Q: What does ML-r2SCAN meta-GGA give for NaGaO$_2$ in R$\bar{3}$m (temperature: 300 K)?
A: The median phonon group velocity (heat-carrying modes) is 4.01 km/s.